Q: What does ML-r2SCAN give for dilute-limit Cu incorporation in Ti [P6₃/mmc]?
A: The solution energy E_sol (elemental solute reference) is 0.38 eV.